Estimates, from a fitted model

Columns: ML-estimated band gap [electron volts]; ML-estimated Debye temperature [K]
CsGeF3 | 5.20 162
NaGe5BO12 | 4.88 458
CsGdSiSe0.16S3.84 | 3.66 211
RbPAg2S4 | 2.97 214
Dy1.92V0.08S3 | 2.22 291
Zn2GeSiP4 | 2.02 444
NaBaPS4 | 3.86 228
HoZnAgAs2 | 0.64 262
Fe2GeS4 | 1.01 335
Lu2Zn3Se7 | 2.01 222
NaGd0.98Ta0.02S2 (R-3m) | 3.39 290
Cs4Se5O17 | 4.71 180
CsAs3O5 | 3.78 206
PrIn3S4.5Se1.5 | 1.14 244
Cs2SnCl5Br | 4.16 129
Sr2Ni0.32Ca0.68TeO6 | 3.86 433